Estimated by a model fitted to DFT

At the ML-predicted r2SCAN+rVV10 level, cubic LuRh2 (100) with a hexagonal rhenium (10-11) overlayer shows a work of separation of 4.5 J/m².
At the ML-predicted r2SCAN+rVV10 level, scheelite-type CaZnF4 (101) with a trigonal discandium carbide (0001) overlayer (remark: this method failed a lab check: work of separation) shows a work of separation of 3 J/m².
At the ML-predicted r2SCAN+rVV10 level, Pm-3n Nb3Sn(110) on P2/c InNbO4(110) (remark: this method failed a lab check: work of separation) shows a work of separation of 2.9 J/m².
At the ML-predicted r2SCAN+rVV10 level, rhombohedral zinc hexafluorostannate (01-12) with a rhombohedral Bi3Se4 (0001) overlayer (remark: this method failed a lab check: work of separation) shows a work of separation of 0.3 J/m².
At the ML-predicted r2SCAN+rVV10 level, orthorhombic potassium triselenide (010) with a L12 VRh3 (100) overlayer (remark: this method failed a lab check: work of separation) shows a work of separation of 2.9 J/m².
According to ML-predicted r2SCAN+rVV10, orthorhombic platinum tetrafluoride (100) with a cubic ScPd3 (111) overlayer (remark: this method failed a lab check: work of separation) has a work of separation of 2.3 J/m².
At the ML-predicted r2SCAN+rVV10 level, P4/nmm TmOI(001) on C2/c V2Se9(110) shows a work of separation of 0.2 J/m².